Estimates for ideal, clean interfaces

When F-43m ZnSe(110) on P63/mmc K3P(0001) is calculated with surrogate r²SCAN+rVV10, the work of separation is 0.35 J/m2.
When hexagonal manganese antimonide (10-10) deposited on hexagonal ruthenium(10-10) is calculated with surrogate r²SCAN+rVV10, the work of separation is 3.27 J/m2.
We ran surrogate r²SCAN+rVV10 on orthorhombic Ti3B4(001) deposited on cubic triiron silicide (100) and found that its work of separation is 4.41 J/m2.
When tetragonal TaRu(101) deposited on cubic Na3OCl(100) is calculated with surrogate r²SCAN+rVV10 (remark: this method failed a lab check: work of separation), the work of separation is 2.42 J/m2.
When Au(111) on GeO2(110) (rutile structure) is calculated with surrogate r²SCAN+rVV10 (remark: this method failed a lab check: a work of adhesion's change between two substrates), the work of separation is 0.64 J/m2.
We ran surrogate r²SCAN+rVV10 on orthorhombic scandium monogermanide (111) deposited on tetragonal bismuth oxyselenide (112) (remark: this method failed a lab check: work of separation) and found that its work of separation is 1.2 J/m2.
When cubic copper(111) deposited on hexagonal scandium oxysulfide (0001) is calculated with surrogate r²SCAN+rVV10 (remark: this method failed a lab check: work of separation), the work of separation is 0.86 J/m2.
When tetragonal yttrium disilicide (103) deposited on orthorhombic Cu3Al(001) is calculated with surrogate r²SCAN+rVV10, the work of separation is 2.09 J/m2.
When hexagonal osmium(0001) deposited on rhombohedral thallium antimony telluride (01-12) is calculated with surrogate r²SCAN+rVV10 (remark: this method failed a lab check: work of separation), the work of separation is 1.95 J/m2.
When orthorhombic Y3TaO7(010) deposited on rhombohedral praseodymium aluminate (01-12) is calculated with surrogate r²SCAN+rVV10, the work of separation is 2.02 J/m2.
When Au(001) on CaF2(110) (fluorite structure) is calculated with surrogate r²SCAN+rVV10 (remark: this method failed a lab check: a work of adhesion's change between two substrates), the work of separation is 0.53 J/m2.
We ran surrogate r²SCAN+rVV10 on orthorhombic YGe(001) deposited on rhombohedral thallium bismuth sulfide (0001) (remark: this method failed a lab check: work of separation) and found that its work of separation is 0.69 J/m2.
When I41/a BaMoO4(001) on Amm2 BaTiO3(100) is calculated with surrogate r²SCAN+rVV10, the work of separation is 1.18 J/m2.
We ran surrogate r²SCAN+rVV10 on monoclinic vanadium pentoxide (001) deposited on rhombohedral RbTmS2(0001) and found that its work of separation is 0.57 J/m2.
When P4/mmm PdHg(110) on Fddd TiSi2(111) is calculated with surrogate r²SCAN+rVV10, the work of separation is 2.07 J/m2.
We ran surrogate r²SCAN+rVV10 on orthorhombic Na3AgO2(110) deposited on cubic magnesium oxide (100) and found that its work of separation is 0.89 J/m2.